{"compound": "Na₃InCl₆", "space_group": "P3̄1c", "method": "ML-r²SCAN+rVV10", "average phonon frequency [1/cm]": 154}
{"compound": "Ga₂TeSe₂", "space_group": "I4₁md", "system": "F replacing Se (FSe), in the growth limit that most favours this defect", "method": "ML-r²SCAN+rVV10 with HSE06 band edges", "remark": "further charges may be stable", "defect formation energy of the +1 charge state for EF at the valence band edge [eV]": 0.44}